## RbMg<sub>10</sub>BeTe<sub>4</sub>P<sub>5</sub> (P-1, No. 2)
ML-DFT (r2SCAN) results
electronic band gap at the r2SCAN level without SOC: 2.06 eV

## K<sub>2</sub>AsPS<sub>7</sub> (C2/c, No. 15)
ML-DFT (r2SCAN) results
electronic band gap at the r2SCAN level without SOC: 2.25 eV

## Rb<sub>2</sub>SnBr<sub>4</sub>Cl<sub>2</sub> (C2/m, No. 12)
ML-DFT (r2SCAN) results
electronic band gap at the r2SCAN level without SOC: 2.00 eV

## Bi3SbTe3 (P21/m)
ML-DFT (r2SCAN) results
electronic band gap at the r2SCAN level without SOC: 0.21 eV

## K<sub>2</sub>TaO<sub>3</sub>F (I4mm, No. 107)
ML-DFT (r2SCAN) results
electronic band gap at the r2SCAN level without SOC: 2.70 eV

## caesium aluminium molybdate (P2<sub>1</sub>/c, No. 14)
ML-DFT (r2SCAN) results
electronic band gap at the r2SCAN level without SOC: 4.41 eV

## Mg<sub>2</sub>CdAs<sub>2</sub> (Ibca, No. 73)
ML-DFT (r2SCAN) results
electronic band gap at the r2SCAN level without SOC: 1.07 eV

## Li<sub>5</sub>V<sub>3</sub>O<sub>7</sub> (Pn-3m, No. 224)
ML-DFT (r2SCAN) results
electronic band gap at the r2SCAN level without SOC: 0.72 eV